{"formula": "Co₇Mo₇NiPt₄₀V", "sg": "No. 156", "xc": "ML-DFT (r2SCAN)", "shear modulus [GPa]": 101}
{"formula": "BrIO₂Sc₂", "sg": "No. 113", "xc": "ML-DFT (r2SCAN)", "shear modulus [GPa]": 19}
{"formula": "Mo₂Ni₃P", "sg": "No. 212", "xc": "ML-DFT (r2SCAN)", "shear modulus [GPa]": 126}
{"formula": "Br₄S₄Sb₃Y", "sg": "No. 6", "xc": "ML-r²SCAN+D3", "shear modulus [GPa]": 10}